Compound	Space group	System	Theory	Remark	Result
(30-2)-oriented Pt<sub>2</sub>SrGe<sub>2</sub> surface	P2<sub>1</sub>/c, no. 14	-	ML-DFT (r2SCAN)	-	work function φ 3.81 eV
BeSnAsP	I212121	(102) surface	ML-r²SCAN+rVV10	-	ionisation energy 5.31 eV
IrZnBa<sub>2</sub>O<sub>6</sub>	P2<sub>1</sub>/c, no. 14	neutral vacant Ir site, Ir-rich growth conditions	ML-r²SCAN+U	-	ΔE<sub>f</sub> 7.82 eV
RbAgTe	P-1	(001) surface	ML-r²SCAN+rVV10	-	surface energy σ 0.25 J/m2
SrSnO<sub>3</sub>/Na<sub>0.5</sub>Ag<sub>0.5</sub>SbO<sub>3</sub> heterostructure, pseudomorphic on Ba<sub>0.5</sub>Pb<sub>0.5</sub>TiO<sub>3</sub>(001)	-	-	an ML model of a dielectric-dependent hybrid + spin-orbit coupling	this method failed a lab check	conduction band offset ΔE<sub>c</sub> (positive if lower in SrSnO<sub>3</sub>) -1.93 eV
Al<sub>2</sub>Mg<sub>3</sub>	R-3, no. 148	-	ML-DFT (r2SCAN)	-	ΔH<sub>f</sub> 0.03 eV atom⁻¹
C<sub>2</sub>H<sub>8</sub>Li<sub>2</sub>N<sub>8</sub>O<sub>8</sub>	C2/m, no. 12	-	ML-r²SCAN+rVV10	-	estimated band-gap energy 2.14 eV
InAs<sub>0.5625</sub>P<sub>0.4375</sub>/Al<sub>0.125</sub>Ga<sub>0.875</sub>Sb heterostructure, pseudomorphic on GaSb(001)	-	-	ML-HSE06 + spin-orbit coupling	this method failed a lab check	valence band offset ΔE<sub>v</sub> (positive if lower in Al<sub>0.125</sub>Ga<sub>0.875</sub>Sb) -0.62 eV